Surrogate-model predictions for possibly hypothetical materials (not first-principles results).

Calculations on bromine in molybdenum at 600 K with ML-r2SCAN yield an intergranular segregation free energy of -1.75 eV.

With ML-r2SCAN, we obtain for an amorphous SiO2/HfO2 gate stack with 10.9×10¹⁴ cations/cm² in its PoO_x dipole layer (remark: a learned potential made the glass; this method failed a lab check; the HfO2 is largely crystalline) a threshold voltage shift ΔV_th of -0.844 V.

With ML-HSE06, we obtain for the Sc vacancy in monoclinic cesium scandium hafnium selenide Cs2Sc2HfSe6 (C2/m) (remark: further charges may be stable) an ε(0/-1) − E_v of 0.42 eV.

Calculations on a film of tetragonal CaHBr(001) on tetragonal ScVO4(110), coincidence cell 2 with ML-r2SCAN+rVV10 with HSE06 band edges yield a VBO (CaHBr relative to ScVO4) of 1.75 eV.